{"formula": "Bi₃Al₅O₁₂", "sg": "Ia-3d, cubic", "xc": "ML-r²SCAN", "m_e* [m₀]": 2.3}
{"formula": "amorphous C₅₆H₄₄ (density 1.373 g/cm³)", "xc": "ML-r2SCAN+rVV10", "remark": "a learned potential made the glass", "energy of formation ΔE_f [eV atom⁻¹]": 0.1}
{"formula": "film of Al(111) on BaO(001)", "xc": "ML-r2SCAN+rVV10", "remark": "this method failed a lab check", "work of interfacial separation per unit area [J m-2]": 0.9}
{"formula": "bilayer Cd2Ga2Se5", "xc": "ML-r2SCAN+rVV10", "remark": "this method failed a lab check", "separation work [J m-2]": 0.27}
{"formula": "Sc₂VN₄", "sg": "P-1, triclinic", "xc": "ML-r²SCAN", "E_f [eV atom⁻¹]": -1.5}
{"formula": "CoRhPd", "sg": "I4mm", "case": "neutral Co vacancy, Co-rich", "xc": "ML-LDA", "formation energy [eV]": 1.6}
{"formula": "amorphous W₆₄Si₂₈O₈ (at.%, density 2.909 g/cm³)", "xc": "ML-r2SCAN+rVV10", "remark": "a learned potential made the glass", "modulus of elasticity [GPa]": 304}
{"formula": "amorphous Si50Al36Zr14 oxynitride with 7% N", "xc": "ML-HSE06", "remark": "a learned potential made the glass", "estimated energy gap including band tails [eV]": 4.7}